Calculated results with some random noise added

Calculations on the C_Ga substitutional defect directly beside C at a site normally held by Ga in wurtzite GaN (P63mc) with approximate HSE06 yield a binding energy for E_F pinned at the valence band's top of 0.67 eV.
Calculations on the C_Ge-V_Ge pair in diamond-cubic Ge (Fd-3m) with approximate HSE06 yield a fixed-charge binding energy for C_Ge(0) + v_Ge(-3) → C_Ge–v_Ge(-3) of 0.24 eV.
Calculations on Zr occupying one La site adjacent to the O monovacancy in A-La2O3 with approximate HSE06 yield a binding energy at E_F = mid-gap of 0.47 eV.
With approximate HSE06, we obtain for the Hf_Ga-Mg_Ga complex in monoclinic Ga2O3 a binding energy (positive if they attract) (Hf_Ga(+1) + Mg_Ga(-1) → Hf_Ga–Mg_Ga(0)) of 0.61 eV.
Calculations on a nearest-neighbor pair of Ti at a Hf site and F substituting for O in monoclinic HfO2 with approximate HSE06 yield a binding energy of the complex formed via F_O(+1) + Ti_Hf(-2) → F_O–Ti_Hf(-1) of 1.01 eV.
With approximate HSE06, we obtain for a nearest-neighbor pair of a Be atom occupying a C site and Al on the C site in C (Fd-3m) a binding energy (Fermi level at the conduction band's bottom) of -2.65 eV.
With approximate HSE06, we obtain for Na on Zn's site next to a vacancy of O in wurtzite ZnO (remark: a level of Na_Zn may be missing) a binding energy (positive if they attract) (Na_Zn(-1) + v_O(0) → Na_Zn–v_O(-1)) of 0.32 eV.
Calculations on the La_Zr-N_O pair in monoclinic ZrO2 (P21/c) with approximate HSE06 yield a binding energy for all-neutral constituents of 2.03 eV.
Calculations on S replacing an O atom beside substitutional Ge on the Si sublattice in alpha-quartz SiO2 (P3221) with approximate HSE06 (remark: Ge_Si–S_O(+3) may not be converged; the host may rearrange around Ge_Si–S_O(+3); S_O(+2) may not be converged; the host may rearrange around S_O(+2)) yield a pair binding energy at total charge +3 of 0.81 eV.
With approximate HSE06, we obtain for a complex of substitutional Zn on the Al sublattice and an extra, interstitial H atom in α-Al2O3 (R-3c) a binding energy for E_F pinned at the conduction band's bottom of 0.12 eV.
Calculations on hafnium on the germanium site beside an Al_Ge substitution in quartz-type GeO2 with approximate HSE06 yield a binding energy (attraction positive) for Al_Ge(0) + Hf_Ge(0) → Al_Ge–Hf_Ge(0) of 0.08 eV.
Calculations on the Be_Al-S_N complex in wurtzite AlN with approximate HSE06 yield a neutral-state association energy of 5.52 eV.
Calculations on a complex of the In_Ga substitutional defect and O on the As sublattice at nearest-neighbour separation in zinc-blende GaAs with approximate HSE06 yield a binding energy of the pair in charge state +1 of 0.32 eV.
Calculations on the H_i-H_i pair in 4H-SiC with approximate HSE06 yield a binding energy (positive if they attract) (H_i(-1) + H_i(+1) → H_i–H_i(0)) of 1.6 eV.
With approximate HSE06, we obtain for Ca on Y's site next to a vacancy of O in bixbyite Y2O3 a binding energy for Ca_Y(-1) + v_O(0) → Ca_Y–v_O(-1) of -0.26 eV.
With approximate HSE06, we obtain for the nearest-neighbour pair of C at a site normally held by N and C substituting for Si in β-Si3N4 a binding energy in the neutral charge state of 0.95 eV.
Calculations on B at a site normally held by Si next to the Sn-on-Ge substitution in zinc-blende SiGe (F-43m) (an ordered alloy) with approximate HSE06 (remark: B_Si–Sn_Ge(-1) can rearrange into a lower defect; B_Si(-1) can rearrange into a lower defect; Sn_Ge(0) can rearrange into a lower defect) yield a binding energy at E_F = the valence band's top of 0.24 eV.
Calculations on the Cd_In-Mg_In pair in cubic InP (F-43m) with approximate HSE06 yield a Fermi-level-dependent binding energy at mid-gap of -0.4 eV.
With approximate HSE06, we obtain for a vacancy left by a missing N atom directly beside substitutional Al on the B site in h-BN (P63/mmc) a binding energy (Fermi level at the valence band's top) of 2.6 eV.
Calculations on the As monovacancy directly beside one Be atom in place of a host Al atom in zinc-blende AlAs with approximate HSE06 yield a binding energy (attraction positive) for Be_Al(-1) + v_As(0) → Be_Al–v_As(-1) of 0.47 eV.
Calculations on Si on Ga's site next to Si on In's site in In0.5Ga0.5As, with In and Ga in alternate (001) planes (the real alloy is mostly random) with approximate HSE06 (remark: Si_Ga–Si_In(+2) can rearrange into a lower defect) yield a binding energy when E_F lies at the valence band's top of -0.38 eV.
With approximate HSE06, we obtain for Cd on Ga's site next to a vacancy of P in zinc-blende GaP (F-43m) (remark: v_P can rearrange into a lower defect) a complex binding energy, Cd_Ga(-1) + v_P(+3) → Cd_Ga–v_P(+2) of 1.54 eV.
Calculations on a N atom occupying an O site next to Sc replacing a Mg atom in MgO (Fm-3m) with approximate HSE06 yield a neutral complex dissociation energy of 4.22 eV.
With approximate HSE06, we obtain for the 1NN complex of the Be-on-B substitution with an empty B lattice site in cubic BAs a stabilization energy of the pair in Be_B(-1) + v_B(-2) → Be_B–v_B(-3) of -0.64 eV.